Values estimated by a neural network for known or invented materials (not calculations):

Task: estimate the ML-r²SCAN+rVV10 result for orthorhombic KRbZrTeS2(010) surface (Cmcm, no. 63).
Answer: ionization energy 3.30 eV

Task: estimate the ML-r²SCAN+rVV10 with HSE06 band edges result for 1L MoS2 contacted by Co(10-10) (remark: this method failed a lab check).
Answer: electron barrier 0.68 eV

Task: estimate the ML-r²SCAN with HSE06 band edges result for a Co-on-Mg substitution (Co_Mg) in monoclinic Mg5ZnO6 (C2/m, no. 12) (remark: further charges may be stable).
Answer: transition level above valence band (+1/0) 2.03 eV

Task: estimate the ML-r²SCAN+rVV10 result for amorphous As55S45 (remark: a learned potential made the glass).
Answer: density 3.49 g/cm³

Q: What does ML-r²SCAN give for the interchange of one Sn atom and one Ti atom in monoclinic SnTi2O6 (C2/c, no. 15) (charge: 0)?
A: The energy to exchange two nearby atoms is 0.52 eV.

Task: estimate the ML-DD-RSH-CAM result for a Li interstitial defect (Li_i) in monoclinic CsOH·3H2O (P21/c, no. 14) (remark: further charges may be stable).
Answer: transition level above valence band (+1/0) 8.75 eV

Task: estimate the ML-HSE06 + spin-orbit coupling result for the interface of In0.5Al0.375Ga0.125As with AlAs1−xSbx (x = 0.625), (001) orientation, at the in-plane lattice constant of InP (remark: this method failed a lab check).
Answer: electron barrier from the first layer into the second 0.55 eV

Q: What does ML-r²SCAN with HSE06 band edges give for a Cu-on-Th antisite (Cu_Th) in monoclinic Cs2Cu2ThS4 (C2/m, no. 12) (in the growth that favours it most) (remark: further charges may be stable)?
A: The formation energy with Fermi level in mid gap is 1.07 eV.

Task: estimate the ML-r²SCAN result for cubic YMo2Al20 (Fd-3m, no. 227).
Answer: plasma frequency 2.61 eV

Task: estimate the ML-r²SCAN result for monoclinic Y3CdGe3 (C2/m, no. 12).
Answer: plasma frequency 2.19 eV

Task: estimate the ML-r²SCAN+U and HSE06 result for ZrV2O6 (Cm).
Answer: static dielectric constant 30.0

Task: estimate the ML-r²SCAN+D3 result for Ge7S78Sb15 glass (remark: a learned potential made the glass).
Answer: formation energy -0.07 eV/atom

Q: What does ML-r²SCAN give for orthorhombic Zr4PN2(131) surface (Cmcm, no. 63)?
A: The work function is 3.33 eV.

Q: What does ML-r²SCAN+rVV10 give for RhSi(110) (FeSi structure) with a Fe(110) overlayer (remark: this method failed a lab check)?
A: The work of separation is 3.85 J/m².

Task: estimate the ML-r²SCAN result for In4Se92Te4 glass (remark: a learned potential made the glass).
Answer: static dielectric constant 10.2

Task: estimate the ML-r²SCAN and HSE06 result for monoclinic CaAgRhF6 (P21, no. 4).
Answer: electronic permittivity 2.58

Task: estimate the ML-r²SCAN+rVV10 result for tetragonal ordered CuIn0.5Al0.5Se2 (I-4, no. 82).
Answer: shear modulus 26.1 GPa

Q: What does ML-r²SCAN give for a-ZrO2 with a Pt3Mn overlayer (remark: a learned potential made the glass; this method failed a lab check)?
A: The effective work function is 4.91 eV.

Q: What does ML-HSE06 give for a Li-on-Zn substitution (Li_Zn) in monoclinic Cu2ZnSiSe2S2 (C2, no. 5) (remark: further charges may be stable)?
A: The transition level above valence band (0/-1) is 0.10 eV.

Task: estimate the ML-r²SCAN result for a dilute Sb solute in Nb (Im-3m).
Answer: heat of solution from its element -1.06 eV

Q: What does ML-r²SCAN+rVV10 give for 1L WS2 contacted by Ag(100)?
A: The unrelaxed work of separation is 0.68 J/m².

Q: What does ML-r²SCAN+rVV10 give for Ba2WO5 (P21/c)?
A: The shear modulus is 38.0 GPa.

Task: estimate the ML-r²SCAN+rVV10 result for monolayer WS2 on MoSi2(110).
Answer: unrelaxed work of separation 0.65 J/m²

Q: What does ML-HSE06 give for a B-on-Si substitution (B_Si) in trigonal silicon carbide (SiC) (P3m1, no. 156) (remark: further charges may be stable)?
A: The transition level above valence band (0/-1) is 0.31 eV.

Q: What does ML-r²SCAN+rVV10 give for tetragonal In7AsP6 (I-4m2, no. 119)?
A: The mean electron effective mass is 0.074 m_e.

Q: What does ML-r²SCAN give for orthorhombic Pt2Au3In (Fddd, no. 70)?
A: The plasma frequency is 5.79 eV.

Q: What does ML-r²SCAN+rVV10 give for Si0.62B0.22C0.1N0.06 glass (1.872 g/cc) (remark: a learned potential made the glass)?
A: The Young's modulus is 88 GPa.

Task: estimate the ML-r²SCANh result for Ba3PtZrS6 (C2/c) (remark: without LO-TO splitting).
Answer: highest zone-center phonon frequency 364 cm-1

Task: estimate the ML-r²SCAN+rVV10 with HSE06 band edges result for a ScPt(111)/cubic ZnS(100) Schottky contact, lattice match 2 (remark: this method failed a lab check).
Answer: electron barrier 1.42 eV

Q: What does ML-r²SCAN give for a neutral Te vacancy in ZnBe3Te4 (P-4m2) (Te-rich)?
A: The formation energy is 3.46 eV.

Task: estimate the ML model of an optimally tuned hybrid with spin-orbit coupling result for monoclinic Sr6P3N (P21/c, no. 14).
Answer: predicted band gap 1.75 eV

Q: What does ML-r²SCAN+U give for monoclinic C6H11BrO2 (P21/c, no. 14)?
A: The static dielectric constant is 3.76.